Machine-learning estimates (not calculations)

## C₈H₄Br₂N₂ (#15)
ML-DFT-HSE06 results
estimated energy gap: 3.99 eV